Estimates for ideal, clean interfaces

Crystal & Theory & Work of separation [J/m²] \\
\hline
TaMoN(001)/Ti$_2$GaC(0001) interface & surrogate r2SCAN+rVV10 & 3.3 \\